Note: every value here is a machine-learned estimate of the named method's result; none was calculated or measured. Some random noise has been added.

For an empty Mo lattice site adjacent to one Y atom in place of a host Te atom in monolayer MoTe2, the binding energy (energy released when two neutral defects form a neutral pair) expected from ML-HSE06 is about 3.2 eV.
The ML-HSE06 functional places the binding energy (separated minus paired, all defects neutral) for Mo at a site normally held by Ga with a single Ti interstitial as its nearest neighbour in InGaAs2 (P-4m2) at 1.5 eV.
Within ML-HSE06, the association energy (energy released on pairing, with all species neutral) for bulk hexagonal BN with the Ru interstitial sitting right next to La substituting for B comes to about 1.5 eV.
In the ML-HSE06 description of rutile SnO2 with the Cl_O substitutional defect sitting right next to one Co atom in an interstitial position, the pair binding strength (energy by which the neutral pair lies below its separate neutral constituents) is -0.66 eV.
The ML-HSE06 data give the defect binding energy (pair and separate parts all uncharged, positive means bound) for Be occupying one Ti site adjacent to substitutional Y on the Ti site in TiO2 (I41/amd) as about 0.0 eV.
Estimated neutral complex binding energy for Cu at an interstitial site and one F atom in an interstitial position on neighbouring sites in rutile GeO2 (ML-HSE06): 3.16 eV.
The ML-HSE06 functional places the defect-pair binding energy for a single Nb interstitial directly beside one N atom in place of a host P atom in zinc-blende GaP (remark: all defects neutral) at 0.90 eV.
Estimated defect-defect binding energy for the nearest-neighbour configuration of the As-on-O substitution and Ru at an interstitial site in LaAlO3 (remark: all defects neutral) (ML-HSE06): 3.80 eV.
The ML-HSE06 defect binding energy (pair and separate parts all uncharged, positive means bound) for the O_As substitutional defect with a vacancy left by a missing As atom as its nearest neighbour in GaAs is 1.5 eV.
System: the nearest-neighbour pair of substitutional Sb on the B site and the V_B defect in cubic BN; functional: ML-HSE06; pair dissociation energy (energy needed to split the neutral pair into isolated neutral defects): about 6.2 eV.
Here the binding energy (energy released when two neutral defects form a neutral pair) for an interstitial Cu atom adjacent to an interstitial Fe atom in tetragonal SrTiO3 is given by ML-HSE06 as 0.60 eV.
Modelling a single Ru atom replacing W with the O adatom as its nearest neighbour in monolayer WSe2 with ML-HSE06, one finds that the pair binding energy (energy of the isolated neutral defects minus that of the neutral pair) is 0.4 eV.
The ML-HSE06 prediction for the neutral-state binding energy of a complex of one Ta atom adsorbed on the sheet and one Fe atom in place of a host Mo atom at nearest-neighbour separation in monolayer MoS2 is 3.39 eV.
